Estimates, from a fitted model

Columns: ML-estimated energy gap [eV]; ML-estimated high-frequency dielectric constant; ML-estimated thermal conductivity κ [W/(m K)]; ML-estimated melting temperature T_m [kelvin]; ML-estimated formation enthalpy [eV/atom]
Co0.02Fe0.98PS, 0.14 19.9 15.7 1474 -0.55
CsNdTl8SiTe8, 0.9 10.8 0.282 895 -0.54
V9KTaS16 (P2), 0.15 11.8 2.30 1546 -1.16
B0.8In0.2As, 1.6 10.1 60 1490 -0.01
SiNa2SnO4, 3.8 3.19 2.16 1125 -2.31
Nb0.94Te0.06SnRu (F-43m), 0.27 23.0 3.82 1692 -0.32
Y6NaBePO13, 5.8 3.32 2.17 2125 -3.57
KRb2ScI6, 2.8 3.40 0.54 858 -1.60